Surrogate-model predictions

{"compound": "wurtzite GaN", "system": "Cl–Na defect pair (Cl_i–Na_i)", "method": "ML-predicted HSE06 hybrid DFT", "remark": "shallow levels aren't counted", "E(1+/0) - E_VBM [eV]": 2.1}
{"compound": "h-BN", "system": "Sb–Se defect pair (Sb_B–Se_N)", "method": "ML-predicted HSE06 hybrid DFT", "remark": "shallow levels aren't counted", "E(0/1-) - E_VBM [eV]": 3.78}
{"compound": "diamond cubic Si", "space_group": "Fd-3m", "system": "O on Si's site next to Sb on Si's site", "method": "surrogate HSE06 hybrid DFT", "complex binding energy for O_Si¹⁻ + Sb_Si¹⁺ → (O_Si-Sb_Si)⁰ (positive means attraction) [eV]": 1.53}
{"compound": "m-HfO2", "system": "W–Cu defect pair (W_Hf–Cu_i)", "method": "surrogate HSE06 hybrid DFT", "complex binding energy for W_Hf¹⁻ + Cu_i¹⁺ → (W_Hf-Cu_i)⁰ (positive means attraction) [eV]": 0.87}